Machine-learning estimates, not calculations

We ran ML-r2SCAN+rVV10 on P63/mmc Hf(0001) on I4/mmm NbPd3(101) and found that its work of separation is 4.4 J/m².
We ran ML-r2SCAN+rVV10 on hexagonal Ti5Si3(10-10)/monoclinic BaBiO3(010) (remark: this method failed a lab check: work of separation) and found that its work of separation is 4.3 J/m².
When Im-3m Ta(100) on I41/a BaAu2O4(100) is calculated with ML-r2SCAN+rVV10 (remark: this method failed a lab check: work of separation), the work of separation is 5.2 J/m².
We ran ML-r2SCAN+rVV10 on hexagonal Zr3Al3C5(0001)/bcc W(111) and found that its work of separation is 3.3 J/m².
We ran ML-r2SCAN+rVV10 on CsCl-type YbPd(111)/trigonal TiSe2(0001) and found that its work of separation is 1.6 J/m².
We ran ML-r2SCAN+rVV10 on monoclinic Nb6C5(11-1)/rhombohedral Y2C(0001) and found that its work of separation is 2.9 J/m².
We ran ML-r2SCAN+rVV10 on fcc Ni(111)/C15 PrMg2(111) and found that its work of separation is 3.2 J/m².
We ran ML-r2SCAN+rVV10 on hexagonal Tc(10-10)/monoclinic MgV2O6(001) (remark: this method failed a lab check: work of separation) and found that its work of separation is 1.7 J/m².
We ran ML-r2SCAN+rVV10 on fcc Ag(111)/tetragonal CuInS2(101) (remark: this method failed a lab check: work of separation) and found that its work of separation is 1.1 J/m².
When hexagonal Sm(0001)/1T'-MoTe2(001) is calculated with ML-r2SCAN+rVV10, the work of separation is 2 J/m².
We ran ML-r2SCAN+rVV10 on Heusler Co2FeSi(110)/monoclinic Pb2O3(100) (remark: this method failed a lab check: work of separation) and found that its work of separation is 2.3 J/m².
We ran ML-r2SCAN+rVV10 on C2/m As2Te3(100) on P4/nmm PrOI(001) and found that its work of separation is 0.2 J/m².
When tetragonal CoPt(100)/stannite Cu2CdGeTe4(001) is calculated with ML-r2SCAN+rVV10 (remark: this method failed a lab check: work of separation), the work of separation is 2.2 J/m².
We ran ML-r2SCAN+rVV10 on tetragonal V5Si3(100)/tetragonal Zr2Si(001) and found that its work of separation is 4.4 J/m².
When B2 PrMg(100)/L12 HfIr3(111) is calculated with ML-r2SCAN+rVV10, the work of separation is 3.5 J/m².
When tetragonal Hf3Ge(110)/cubic RbI(110) is calculated with ML-r2SCAN+rVV10 (remark: this method failed a lab check: work of separation), the work of separation is 0.7 J/m².
We ran ML-r2SCAN+rVV10 on TiN(001)/Hf-ended SrHfO3(010) (remark: this method failed a lab check: a work of adhesion's change between two substrates) and found that its work of separation is 2.4 J/m².
When β-BeO2H2(011)/orthorhombic Ca2Ge(001) is calculated with ML-r2SCAN+rVV10, the work of separation is 0.7 J/m².
We ran ML-r2SCAN+rVV10 on hexagonal V2AlC(0001)/orthorhombic Y4C5(010) and found that its work of separation is 4.6 J/m².
When hexagonal WC(11-20)/rhombohedral RbErO2(0001) is calculated with ML-r2SCAN+rVV10 (remark: this method failed a lab check: work of separation), the work of separation is 0.4 J/m².
We ran ML-r2SCAN+rVV10 on tetragonal MoO2(100)/TiO2(101) [I4_1/amd] (remark: this method failed a lab check: work of separation) and found that its work of separation is 1.3 J/m².
When Pb(111)/CeO2(111) is calculated with ML-r2SCAN+rVV10 (remark: this method failed a lab check: a work of adhesion's change between two substrates), the work of separation is 0.7 J/m².
We ran ML-r2SCAN+rVV10 on Pt(111)/RhSi(001) (remark: this method has passed no lab check, and failed one on pairs that react) and found that its work of separation is 3.5 J/m².
We ran ML-r2SCAN+rVV10 on cubic CaTe(100)/cubic CdSe(100) and found that its work of separation is 0.7 J/m².